These calculated values have been blurred a little, so none is exact

Task: estimate the approximate HSE06 result for the 1NN complex of the Ge vacancy with B on the Ge sublattice in germanium.
Answer: complex binding energy for total charge -3 -0.91 eV

Q: What does approximate HSE06 give for a nearest-neighbor pair of S substituting for O and Mg at a Zn site in wurtzite ZnO (remark: the host may rearrange around S_O(+2))?
A: The binding energy (positive if they attract) (Mg_Zn(0) + S_O(+2) → Mg_Zn–S_O(+2)) is -0.47 eV.

Q: What does approximate HSE06 give for substitutional C on the O site and one Ta atom in place of a host Hf atom on neighbouring sites in monoclinic HfO2 in P21/c?
A: The binding energy associated with C_O(+1) + Ta_Hf(+1) → C_O–Ta_Hf(+2) is 0.48 eV.

Q: What does approximate HSE06 give for the nearest-neighbour pair of the B_Al substitutional defect and the Hf-on-Al substitution in wurtzite AlN in P63mc?
A: The Fermi-level-dependent binding energy at the conduction band's bottom is 0.72 eV.

Task: estimate the approximate HSE06 result for the O_N-O_N complex in β-Si3N4 (remark: the host may rearrange around O_N(0)).
Answer: binding energy with pair and constituents neutral 2.25 eV

Q: What does approximate HSE06 give for Al on Zr's site next to Ca on Zr's site in monoclinic ZrO2?
A: The binding energy of the -3 complex is -0.17 eV.

Task: estimate the approximate HSE06 result for interstitial O immediately neighbouring Al at a site normally held by La in hexagonal La2O3 in P-3m1.
Answer: binding energy (positive if they attract) (Al_La(0) + O_i(0) → Al_La–O_i(0)) 0 eV

Task: estimate the approximate HSE06 result for a complex of Hf at a site normally held by In and Ga at a site normally held by Zn at nearest-neighbour separation in InGaZnO4 in P2/m (an ordered alloy).
Answer: binding energy at E_F = mid-gap -0.22 eV

Task: estimate the approximate HSE06 result for the C_Si-C_Si pair in α-quartz SiO2 in P3221 (remark: the host may rearrange around C_Si–C_Si(-2); some electrons of C_Si–C_Si(-2) may be the host's own; some electrons of C_Si(-2) may be the host's own; the host may rearrange around C_Si(-2)).
Answer: energy gain upon C_Si(-2) + C_Si(0) → C_Si–C_Si(-2) 1.23 eV

Q: What does approximate HSE06 give for F on C's site next to Ga on Si's site in 4H-SiC?
A: The binding energy when E_F lies at the valence band's top is 2.09 eV.

Q: What does approximate HSE06 give for a complex of substitutional nitrogen on the boron sublattice and a hydrogen atom at an interstitial site in h-BN in P63/mmc?
A: The energy gain upon N_B(0) + H_i(+1) → N_B–H_i(+1) is 1.24 eV.

Task: estimate the approximate HSE06 result for the first-neighbour pair formed by the H interstitial and substitutional Ge on the Ga site in alpha-GaN.
Answer: pair binding energy (Ge_Ga(+1) + H_i(-1) → Ge_Ga–H_i(0)) 0.52 eV